ML estimates for real and hypothetical materials:

[ML-DFT (r2SCAN)] Pb2MoO4(SeO3) (P21): maximum thickness-mode electromechanical coupling coefficient k_t² = 7.54 %
[ML-r2SCAN and HSE06] calcium copper fluoride (CaCuF₄) (Cmc2₁): maximum thickness-mode electromechanical coupling coefficient k_t² = 3.03 %
[ML-r2SCAN+rVV10 and r2SCAN] ordered Mg₀.₂₅Zn₀.₇₅Te (P-43m): maximum thickness-mode electromechanical coupling coefficient k_t² = 0.00 %
[ML-r2SCAN+rVV10 and r2SCAN] BaAg2SiTe2S2 (P1): maximum thickness-mode electromechanical coupling coefficient k_t² = 3.81 %
[ML-r2SCAN+U] barium iron cobalt oxide (Ba₆Fe₇CoO₁₈) (P2): maximum thickness-mode electromechanical coupling coefficient k_t² = 1.11 %
[ML-r2SCAN+rVV10 and r2SCAN] Cu₄Si₂Ge₂SbAs₇ (I-4): maximum thickness-mode electromechanical coupling coefficient k_t² = 0.15 %
[ML-r2SCAN+U and HSE06] YV(P₂O₇)₂ (P1): maximum thickness-mode electromechanical coupling coefficient k_t² = 1.81 %
[ML-r2SCAN+rVV10 and r2SCAN] beryllium magnesium telluride (BeMgTe₂) (Cm): maximum thickness-mode electromechanical coupling coefficient k_t² = 0.18 %
[ML-r2SCAN+U and HSE06] actinium aluminum chromium oxide (Ac₂AlCrO₆) (R3): maximum thickness-mode electromechanical coupling coefficient k_t² = 4.98 %
[ML-r2SCAN+rVV10 and r2SCAN] rubidium telluride (Rb₂Te₂) (P-62m): maximum thickness-mode electromechanical coupling coefficient k_t² = 0.00 %
[ML-DFT (r2SCAN)] Ag3Ga2InSe6 (I-4): maximum thickness-mode electromechanical coupling coefficient k_t² = 0.86 %
[ML-r2SCAN+U and HSE06] Ni₂BiSbO₆ (R3): maximum thickness-mode electromechanical coupling coefficient k_t² = 4.83 %
[ML-DFT (r2SCAN)] CsZn₂(BO₃)F₂ (R32): maximum thickness-mode electromechanical coupling coefficient k_t² = 0.13 %
[ML-DFT (r2SCAN)] Ag₂SeO₄ (I-42m): maximum thickness-mode electromechanical coupling coefficient k_t² = 0.77 %
[ML-DFT (r2SCAN)] YAg3OIBr3 (P6322): maximum thickness-mode electromechanical coupling coefficient k_t² = 0.15 %
[ML-DFT (r2SCAN)] barium indium fluoride (BaInF₅) (P2₁2₁2₁): maximum thickness-mode electromechanical coupling coefficient k_t² = 0.17 %
[ML-DFT (r2SCAN)] Zn₂Si₅N₈ (Cc): maximum thickness-mode electromechanical coupling coefficient k_t² = 0.19 %
[ML-r2SCAN and HSE06] BaRuGeO₆ (P312): maximum thickness-mode electromechanical coupling coefficient k_t² = 0.42 %
[ML-DFT (r2SCAN)] B₆TiO₈(PO₄)₂ (C2): maximum thickness-mode electromechanical coupling coefficient k_t² = 2.30 %
[ML-r2SCAN and HSE06] magnesium nickel chromium sulfide (MgNiCr₄S₈) (F-43m): maximum thickness-mode electromechanical coupling coefficient k_t² = 0.19 %
[ML-r2SCAN+rVV10 and r2SCAN] LiKHPO3 (C2): maximum thickness-mode electromechanical coupling coefficient k_t² = 0.39 %
[ML-DFT (r2SCAN)] LiTiCoSn intermetallic (F-43m): maximum thickness-mode electromechanical coupling coefficient k_t² = 2.09 %
[ML-DFT (r2SCAN)] silver gallium aluminum selenide (Ag₃Ga₂AlSe₆) (I-4): maximum thickness-mode electromechanical coupling coefficient k_t² = 0.74 %
[ML-DFT (r2SCAN)] KCd(GeO₃)F (P-6m2): maximum thickness-mode electromechanical coupling coefficient k_t² = 0.31 %
[ML-DFT (r2SCAN)] strontium zinc fluoride (SrZnF₄) (Cmc2₁): maximum thickness-mode electromechanical coupling coefficient k_t² = 6.07 %
[ML-r2SCAN+rVV10 and r2SCAN] thallium tantalum selenide (Tl₃TaSe₄) (I-43m): maximum thickness-mode electromechanical coupling coefficient k_t² = 5.89 %
[ML-r2SCAN+U] AlYTeO₆ (P312): maximum thickness-mode electromechanical coupling coefficient k_t² = 0.15 %
[ML-DFT (r2SCAN)] CaZnSi₂As₄ (I-4): maximum thickness-mode electromechanical coupling coefficient k_t² = 3.48 %
[ML-DFT (r2SCAN)] TaYO4 (Pna21): maximum thickness-mode electromechanical coupling coefficient k_t² = 2.39 %
[ML-r2SCAN+rVV10 and r2SCAN] barium nickel phosphide (Ba₄NiP₂) (I-42d): maximum thickness-mode electromechanical coupling coefficient k_t² = 0.27 %
[ML-DFT (r2SCAN)] LiCO2N5 (Cc): maximum thickness-mode electromechanical coupling coefficient k_t² = 0.98 %